Estimated by a model fitted to DFT

Crystal, Case, Theory, Remark, (0/-) level relative to the valence band maximum [eV]
Si, manganese at an interstitial site adjacent to a substitutional palladium dopant, surrogate HSE06, shallow levels aren't counted, 0.99